We used a machine-learned model to estimate what the named method would give for every value below; these are not calculations or measurements. Some random noise has been added.

Within surrogate DFT (r2SCAN), the relaxed work of adhesion for Mg(0001) on Ti-ended Ti$_{2}$AlN(0001) (211 MAX type) with H at 5.0 atoms per nm² between them (remark: not checked against measurements) comes to about 2.3 J/m^2.
Our surrogate DFT (r2SCAN) estimate of the segregation energy per dopant atom for substitutional Al at the boundary between Ge(110) and a film of ScCu (remark: an idealized interface) is -0.9 eV.
In the surrogate DFT (r2SCAN) description of the Ag(001)-on-Si-ended V$_{3}$Si(111) (A15 type) interface carrying 10.6 atoms of O per square nanometre (remark: not checked against measurements), the impurity-modified work of separation is about 0.44 J/m^2.
For a defect pair of yttrium at a substitutional site and boron at a substitutional site (Y_Ge–B_Ge) in germanium (Ge), the pair binding energy (energy released on pairing) for neutral pair from neutral constituents expected from surrogate hybrid DFT (HSE06) is about 1.05 eV.
Applied to the NiAl(110)/K-ended KMgF$_{3}$(001) (cubic perovskite type) boundary decorated with 0.12 ML of C (remark: this method failed a lab check: a work of adhesion's change between two substrates), surrogate r2SCAN+rVV10 gives the relaxed work of separation (cost per unit area of detaching the film, with the impurity on the more favourable face) as 0.4 J/m^2.
For reference, the surrogate DFT (r2SCAN) segregation energy (energy change on moving the dopant from inside the semiconductor to its most stable interface site) for substitutional S at the junction of V$_{3}$Pt (relaxed from COD 1538794) and Ge(111) (remark: an idealized interface) is -2.4 eV.
Estimated binding energy (positive if they attract) (between neutral defects) for the Ca_Ga-Bi_Ga associate in zinc-blende gallium arsenide (surrogate hybrid DFT (HSE06)): 1.6 eV.
As for C-ended W$_{2}$C(110) (ζ-Fe2N type) coated with K(110), with 2.00 ML of H at the boundary (remark: not checked against measurements), the interfacial work of separation with surrogate DFT (r2SCAN) comes out at 1.3 J/m^2.
Based on surrogate r2SCAN+rVV10, the relaxed film-substrate work of separation for the CuPd(110)/LaAlO$_{3}$(10-14) (rhombohedral perovskite type) boundary decorated with 9.9 atoms/nm² of H (remark: this method failed a lab check: a work of adhesion's change between two substrates) is estimated at 1.2 J/m^2.
